Surrogate-model predictions

GaAs, defect pair of copper substituting for gallium and a cobalt interstitial (Cu_{Ga}–Co_{i})
functional: ML-predicted DFT-HSE06
remark: shallow levels aren't counted
transition level above valence band (0/-1): 0.23 eV